# Approximate values from a learned model for materials that may not exist (not simulated directly)

| Crystal | Symmetry | Case | Method | Remark | Result |
|---|---|---|---|---|---|
| (111)-oriented orthorhombic Fe3Ni4Pd surface | Pmma, #51 | - | ML-DFT-r2SCAN | - | surface formation energy 2.28 J/m² |
| rhombohedral I6In2KPu | R3, #146 | - | ML-r2SCAN+U+rVV10 | - | m_h 3.6 m₀ |
| amorphous W66Al29Nb5 oxide | - | - | ML-r2SCAN+rVV10 | a learned potential made the glass | mass density (ρ) 4.88 g cm⁻³ |
| orthorhombic O9Pb3Ti2Zr | Pmm2, #25 | point defect Nb_Zr, growth conditions most conducive to defect formation | ML-r2SCAN with HSE06 band edges | further charges may be stable | formation energy ΔE_f with the Fermi level at the center of the bandgap 0.10 eV |